# Neural-network predictions for materials that may not exist (not first-principles results)

Calculations on the Al<sub>0.4375</sub>Ga<sub>0.5625</sub>As<sub>0.4375</sub>Sb<sub>0.5625</sub>/Al<sub>0.9375</sub>Ga<sub>0.0625</sub>As<sub>0.625</sub>Sb<sub>0.375</sub> interface on InP(001) with ML-HSE06+SOC (remark: this method failed a lab check) yield an electron barrier from the first layer into the second of -0.13 eV.